Machine-learning estimates, not calculations

surrogate r2SCAN+rVV10 run on cubic zirconium dodecaboride (100)/hexagonal terbium(10-10) stack finished: ideal work of separation = 4.17 J m⁻²